Estimated by a model fitted to DFT

ML-r2SCAN+rVV10 predicts that half-Heusler LiAlSi(110) covered by cubic PtP₂(110) has an interfacial work of separation of 2.36 J m-2.

ML-r2SCAN+rVV10 predicts that cubic Nb₃Pt(111) covered by hexagonal V₂AlC(0001) has an interfacial work of separation of 4.63 J m-2.

ML-r2SCAN+rVV10 gives Pm-3m ScPd3(100) on Pnma Ir3Si4(100) an interfacial work of separation of 3.98 J m-2.

ML-r2SCAN+rVV10 predicts that pyrite-type PtAs₂(100) covered by cubic VN(100) (remark: this method failed a lab check: work of separation) has an interfacial work of separation of 1.82 J m-2.

ML-r2SCAN+rVV10 predicts that Pm-3m CsPbCl3(100) on Pnma Sr2Sn(001) has an interfacial work of separation of 1.17 J m-2.

ML-r2SCAN+rVV10 gives orthorhombic KCuO₂(110) covered by trigonal Ti₂O(011̄1) (remark: this method failed a lab check: work of separation) an interfacial work of separation of 4.65 J m-2.

ML-r2SCAN+rVV10 predicts that orthorhombic BaAu₂P₄(001) covered by hexagonal Mg(101̄0) (remark: this method failed a lab check: work of separation) has an interfacial work of separation of 1.69 J m-2.

ML-r2SCAN+rVV10 gives Ni(111) bonded to Ta₂C(0001) (remark: this method has passed no lab check, and failed one on pairs that react) an interfacial work of separation of 5.62 J m-2.

ML-r2SCAN+rVV10 predicts that cubic PrB₆(111) covered by cubic LaZn(111) has an interfacial work of separation of 1.9 J m-2.

ML-r2SCAN+rVV10 predicts that cubic Sc₄C₃(100) covered by γ-Ni(110) (remark: this method failed a lab check: work of separation) has an interfacial work of separation of 3.19 J m-2.

ML-r2SCAN+rVV10 gives orthorhombic Ba₂ZnSb₂(011) covered by rhombohedral InSe(0001) an interfacial work of separation of 0.32 J m-2.

ML-r2SCAN+rVV10 predicts that α-BaCu₂Se₂(001) covered by tetragonal VNi₃(112) (remark: this method failed a lab check: work of separation) has an interfacial work of separation of 2.7 J m-2.

ML-r2SCAN+rVV10 predicts that Pn-3m Ag2O(100) on R-3c AlF3(10-14) has an interfacial work of separation of 0.88 J m-2.

ML-r2SCAN+rVV10 predicts that tetragonal MnPd(001) covered by orthorhombic Cr₃C₂(100) has an interfacial work of separation of 4.55 J m-2.

ML-r2SCAN+rVV10 predicts that cubic HfRu(100) covered by cubic FeNi₃(110) has an interfacial work of separation of 4.42 J m-2.

ML-r2SCAN+rVV10 gives orthorhombic PdSi(011) covered by orthorhombic Pt₂Ge₃(001) an interfacial work of separation of 2.49 J m-2.